Estimates, from a fitted model

# ML-estimated band gap energy [eV]; ML-estimated formation enthalpy [eV/atom]; ML-estimated bulk modulus [GPa]; ML-estimated atomic volume [Å^3]
AgCo4NdS8: 0.49, -0.77, 100, 17.2
Cu2.92Pd0.08LiSn2O6: 2.21, -1.43, 126, 12.6
Gd2PCl3: 2.04, -2.28, 44.3, 26
Si0.1TePb0.9: 0.37, -0.33, 39.9, 33
Gd0.9Eu0.1MnO3: 1.27, -2.97, 172, 11.8
La2.6Ba0.4S4: 2.58, -2.50, 74, 25
La3BSe6: 1.77, -1.78, 60, 26
PtCuS4: 0.80, -0.32, 68, 17.8
Ba0.15Sr0.85Si2: 0.79, -0.42, 48.5, 24
Ga0.71Sb1.29Te0.15: 0.67, -0.21, 44.5, 29
Ho2Zr0.3Hf0.7Se5: 0.88, -1.85, 75, 23
AlFeS3 [R-3c]: 1.30, -0.95, 62, 17.8
Nd3Si2S7.36O0.64I: 2.92, -1.81, 51, 23
Cd0.88Zn0.12Te: 1.59, -0.52, 42.1, 33
Tb4PdSe4O4: 0.84, -2.57, 91, 18.4
CuB4O7: 4.06, -2.41, 196, 7.9
Ca3.32Tm0.68Bi3 [I-43d]: 0.30, -0.99, 41.8, 31
CsHgBiS3: 1.93, -0.64, 21.8, 30
Bi1.9Mg0.1O3: 3.08, -1.30, 63, 16.2
CdGa2Se3.8S0.2: 2.48, -0.76, 42.5, 25
Sn2MgSr2O7 [P-421m]: 4.20, -2.64, 131, 13.4
ZnCr1.88B0.12Se4: 1.29, -0.76, 78, 21
Bi2Te2.9Se0.1: 0.19, -0.16, 35.1, 34
Ga2CuSe3.15S0.35: 1.69, -0.68, 61, 22
K3Er(AsS4)2 [C2/c]: 2.25, -1.05, 19.1, 27
AuI3 [R-3]: 0.95, -0.05, 12.9, 38
Zn0.8Mn0.2O: 3.12, -1.85, 133, 12.3
Pb4NaAs3O12: 3.53, -1.49, 53, 15.3
K2Si2Hg3Se8 [C2]: 2.27, -0.66, 21.8, 28
Pr0.94Gd0.06O2: 3.12, -3.37, 180, 13.7
Li3ZnB4.5La0.5O10: 4.88, -2.64, 68, 9.9
Ge(Zn2Se3)2 [Cc]: 2.11, -0.70, 48.3, 23